Estimated by a model fitted to DFT

## rutile SnO2 (P4_2/mnm), Ga–Na complex (Ga(O)–Na(Sn))
surrogate hybrid DFT (HSE06) results
remark: shallow levels aren't counted
(0/+) CTL above the VBM: 2.13 eV

## monoclinic ZrO2, vacancy-assisted diffusion of substitutional Se on O sites, +2 charge state
ML-estimated hybrid DFT (HSE06) results
migration barrier: 2.5 eV

## α-quartz SiO2 (P3221), vacancy of O next to interstitial Fe
estimated hybrid DFT (HSE06) results
complex binding energy (energy cost of separating the pair) for Fermi energy at the conduction band edge: 1.17 eV

## monoclinic InGaZnO4 (P2/m), Na–vacancy complex (Na(In)–V(O)), an ordered alloy
estimated hybrid DFT (HSE06) results
remark: shallow levels aren't counted
(0/+) CTL above the VBM: 0.32 eV

## diamond cubic Si, Cl–Mn complex (Cl(i)–Mn(i))
ML-predicted hybrid DFT (HSE06) results
complex binding energy (energy cost of separating the pair) for Cl(i)⁺ + Mn(i)⁰ ⇌ (Cl(i)–Mn(i))⁺: 0.99 eV

## α-Al2O3 (R-3c), Cu–Cu complex (Cu(Al)–Cu(i))
surrogate hybrid DFT (HSE06) results
remark: shallow levels aren't counted
(2+/3+) CTL below the CBM: 7.8 eV

## zinc-blende InP (F-43m), Ga on P's site next to Mg on In's site
ML-predicted hybrid DFT (HSE06) results
remark: shallow levels aren't counted
(0/+) CTL above the VBM: 0.43 eV

## rutile TiO2, vacancy–Cu complex (V(O)–Cu(i))
estimated hybrid DFT (HSE06) results
complex binding energy (energy cost of separating the pair) for Fermi energy at mid-gap: 0.35 eV

## wurtzite GaN, Li–Se complex (Li(Ga)–Se(N))
ML-estimated hybrid DFT (HSE06) results
complex binding energy (energy cost of separating the pair) for Li(Ga)²⁻ + Se(N)⁺ ⇌ (Li(Ga)–Se(N))⁻: 1.75 eV

## HfZrO4 (Pc), Ca on Hf's site next to Zn on Zr's site, an ordered alloy
ML-estimated hybrid DFT (HSE06) results
remark: shallow levels aren't counted
(2−/−) CTL above the VBM: 1.42 eV

## CuAu-I ordered InGaAs2 (P-4m2), Cu on In's site next to Li on Ga's site, an ordered alloy
surrogate hybrid DFT (HSE06) results
remark: shallow levels aren't counted
acceptor ionization energy (−/0): 0.18 eV

## rhombohedral perovskite LaAlO3, H–Mn complex (H(i)–Mn(i))
ML-hybrid DFT (HSE06) results
complex binding energy (energy cost of separating the pair) for H(i)⁺ + Mn(i)²⁺ ⇌ (H(i)–Mn(i))³⁺: -0.06 eV

## monoclinic HfO2 (P2_1/c), O–Cu complex (O(Hf)–Cu(i))
ML-estimated hybrid DFT (HSE06) results
complex binding energy (energy cost of separating the pair) for O(Hf)⁰ + Cu(i)²⁺ ⇌ (O(Hf)–Cu(i))²⁺: 1.31 eV

## cubic AlAs, Nb–O complex (Nb(Al)–O(As))
surrogate hybrid DFT (HSE06) results
complex binding energy (energy cost of separating the pair) for Fermi energy at the conduction band edge: 1.05 eV

## wurtzite AlN (P63mc), Ti on Al's site next to W on Al's site
estimated hybrid DFT (HSE06) results
remark: shallow levels aren't counted
(2+/3+) CTL above the VBM: 1.87 eV

## 4H-SiC, Bi–O complex (Bi(C)–O(i))
surrogate hybrid DFT (HSE06) results
remark: shallow levels aren't counted
(2+/3+) CTL above the VBM: 0.14 eV